* rhombohedral Rb2MgNp3O12 in R-3m, (0001) surface plane: an ML model of the study of adsorption in HSE06+D4 (starting from r²SCAN's structures) ΔE_ads of H (HSE06-D4) -1.72 eV
* NaNbO3 in P21/c: ML-r²SCAN shear modulus G 45.1 GPa
* Hf2Zn15Cu2 in R-3m, (0001) surface: ML-r²SCAN workfunction 4.41 eV
* tetragonal Ag2BeSnSe4 in I-4, Ag vacancy defect (Vac(Ag)), defect formation energy minimized over growth conditions: ML-r²SCAN with HSE06 band edges (remark: further charges may be stable) defect formation energy at mid-gap 0.24 eV
* tetragonal Zn5SSe4 in I-4, (130) surface plane: ML-r²SCAN+rVV10 E_surf 0.66 J m-2
* Zn3Fe2SiS8 in Pc, Co on Fe's site, in the growth that favours it most: ML-r²SCAN with HSE06 band edges (remark: further charges may be stable) defect formation energy at mid-gap 0.61 eV
* hexagonal potassium metal in P63/mmc, copper dissolved at low concentration: ML-r²SCAN ΔH_sol (elemental solute reference) 1.14 eV
* rhombohedral Ga2O3(0001)/cubic Ar(100) heterojunction: ML-r²SCAN+rVV10 with HSE06 band edges valence-band edge of Ga2O3 above that of Ar 3.65 eV
* monoclinic Ag2CdSiSe2S2 in C2: ML-HSE06 with spin-orbit coupling where it matters, averaged at 300 K, over all directions HSE06 mean hole effective mass m_h* 1.01 m0
* monoclinic Na2AgCrBr6 in C2/m: ML-r²SCAN+U+rVV10 effective mass of holes 1.73 m0
* Ba4RaBeF12 in P1: ML-r²SCAN (remark: without LO-TO splitting) highest Γ-point phonon frequency 715 cm-1
* amorphous B76Si17Y7 oxynitride with 47% N: ML-r²SCAN (remark: a learned potential made the glass) static relative permittivity 5.68